According to ML-r²SCAN+rVV10 with HSE06 band edges, LiAlO$_2$(100) with a Ti(0001) overlayer has an n-type SBH of 1.74 eV.